# Values estimated by a neural network for materials that may not exist (not calculations)

Task: estimate the ML-r²SCAN+rVV10 result for Bi2TiSe5(100) in Cmc21.
Answer: specific surface energy 0.31 J m⁻²

Q: What does ML-r²SCAN+rVV10 give for CuZn(110) on W2C(101) (ζ-Fe2N structure) (remark: this method failed a lab check)?
A: The interfacial work of separation is 3.18 J m⁻².

Task: estimate the ML-r²SCAN+rVV10 result for a-Si–C–H (53 at.% Si, 10 at.% C and 37 at.% H, 1.803 g/cc) (remark: a learned potential made the glass).
Answer: elastic modulus 57 GPa

Q: What does ML-r²SCAN+rVV10 give for Hg2GaSbTe2 in P21/c?
A: The estimated energy band gap is 0.08 eV.

Q: What does ML-HSE06 give for the (001) surface of Sn2N2Se in C2/c (from the bulk band edges)?
A: The ionisation energy is 5.87 eV.

Q: What does ML-r2SCAN give for the silver–niobium anti-site defect pair in Ag7NbS6 in P1 (charge: 0)?
A: The ΔE for site exchange of a nearby atom pair is 2.16 eV.

Q: What does an ML model of a dielectric-dependent hybrid + spin-orbit coupling give for an YScO3/CaTiO3 heterostructure, (001) orientation, at the in-plane lattice constant of BaTiO3 (remark: this method failed a lab check)?
A: The ΔE_v (YScO3 relative to CaTiO3) is -0.12 eV.

Task: estimate the ML-DD-RSH-CAM result for calcium sulphate in Pnma.
Answer: estimated energy band gap 10.81 eV

Q: What does an ML model of a learned potential give for a-Se0.66Ge0.18Te0.09Si0.07?
A: The density (d) is 3.92 g cm⁻³.

Task: estimate the ML-r2SCAN result for the Na impurity in Ir at T = 600 K.
Answer: grain boundary segregation free energy -0.93 eV

Q: What does ML-r²SCAN+rVV10 with HSE06 band edges give for NiAl (110)/1L SnS (remark: this method failed a lab check)?
A: The Schottky barrier height for electrons is 0.99 eV.

Task: estimate the ML-HSE06 result for lutetium orthotantalate(100) in C2/c (from the bulk band edges).
Answer: ionisation energy 8.52 eV

Q: What does ML-r²SCAN with hybrid band edges give for amorphous Si0.8Be0.2O1.8 in contact with SiGe3 (remark: a learned potential made the glass; this method failed a lab check)?
A: The conduction-band offset ΔE_c (Si0.8Be0.2O1.8 relative to SiGe3) is 4.02 eV.

Task: estimate the ML-r²SCAN+rVV10 result for a-Sn0.55Si0.24Zn0.21O1.79 (remark: a learned potential made the glass).
Answer: mass per unit volume 5.36 g cm⁻³

Task: estimate the ML-r2SCAN result for a NiGe contact on ZnSe (110).
Answer: interfacial energy σ 1.36 J m⁻²

Task: estimate the ML-r²SCAN+rVV10 result for NASICON-type KZP.
Answer: estimated energy band gap 5.11 eV